Learned estimates of DFT results for known or invented materials (not first-principles results):

Formula, Space group, Method, VB spin-splitting coefficient α [eV Å]
monoclinic CsCrUO9N, #14, ML-r²SCAN + SOC, 0.0000
MoO2F2, P-3, ML-r²SCAN + SOC, 0.0000
Na3Y6In2Ag3Se15, P4/nmm, ML-r²SCAN + SOC, 0.0000
triclinic Cu10MgO26P6, #2, ML-r²SCAN + SOC, 0.0000
orthorhombic AuLaSe3, #40, ML-r²SCAN + SOC, 0.2409
monoclinic Y2Li3SbSe6, #12, ML-r²SCAN + SOC, 0.0000
tetragonal SnCa3Se4, #123, ML-r²SCAN + SOC, 0.0000
triclinic KTa2P5O18, #2, ML-r²SCAN + SOC, 0.0000
rhombohedral PaRbN2, #166, ML-r²SCAN + SOC, 0.0000
orthorhombic NaKS, #17, ML-r²SCAN + SOC, 0.0635
orthorhombic TlSc2RbS4, #19, ML-r²SCAN + SOC, 0.0872
tetragonal Rb2TeI2Br4, #87, ML-r²SCAN + SOC, 0.0000
triclinic C16H17N3O2, #2, ML-r²SCAN + SOC, 0.0000
CaAg2PdF6, C2/m, ML-r²SCAN + SOC, 0.0000
rhombohedral BF3, #167, ML-r²SCAN + SOC, 0.0000
monoclinic Na2MoO9P2, #15, ML-r²SCAN + SOC, 0.0000
orthorhombic UCs2F8, #44, ML-r²SCAN + SOC, 0.1152
Ra2TiSnO6, C2/m, ML-r²SCAN + SOC, 0.0000
orthorhombic MoCa2SrN4, #31, ML-r²SCAN + SOC, 0.0865
monoclinic Sr2SbRhO6, #12, ML-r²SCAN + SOC, 0.0000
orthorhombic KH14C15Se6N11O3, #43, ML-r²SCAN + SOC, 0.0861
CsScP2Se2S5, C2, ML-r²SCAN + SOC, 0.1004
monoclinic HgAs2O4, #14, ML-r²SCAN + SOC, 0.0000
tetragonal Mg4CaBaSe6, #108, ML-r²SCAN + SOC, 0.0926
triclinic HgBrO3, #2, ML-r²SCAN + SOC, 0.0000
K2BO2(OH), Pnma, ML-r²SCAN + SOC, 0.0000
triclinic H31C22SeN5O7, #2, ML-r²SCAN + SOC, 0.0000
KTl2AgPb4Cl12, P65, ML-r²SCAN + SOC, 0.1064
orthorhombic InCa3Sb3, #62, ML-r²SCAN + SOC, 0.0000
monoclinic C4H3LiN2O, #14, ML-r²SCAN + SOC, 0.0000
triclinic SH6F6O5, #2, ML-r²SCAN + SOC, 0.0000
orthorhombic NbCa2N3, #64, ML-r²SCAN + SOC, 0.0000